1. 4H-SiC(0001̄)/Er₅Ga₃ interface: ML-r²SCAN interfacial energy per unit area (γ_int) 1.26 J/m^2
2. BP(110)/Hf₅Si₃ interface: ML-r²SCAN interfacial energy per unit area (γ_int) 1.15 J/m^2
3. α-Ga₂O₃(0001)/ScNiGa₂ interface: ML-r²SCAN interfacial energy per unit area (γ_int) -1.81 J/m^2
4. Si(100)/CaBi₂ interface: ML-r²SCAN interfacial energy per unit area (γ_int) 0.41 J/m^2
5. c-BN(001)/ScP interface: ML-r²SCAN interfacial energy per unit area (γ_int) 3.50 J/m^2
6. CdZnTe₂(110)/NiAs interface: ML-r²SCAN interfacial energy per unit area (γ_int) 0.88 J/m^2
7. AlN(0001)/NbAu₂ interface: ML-r²SCAN interfacial energy per unit area (γ_int) 1.99 J/m^2
8. ZnO(0001̄)/WGe₂ interface: ML-r²SCAN interfacial energy per unit area (γ_int) 1.35 J/m^2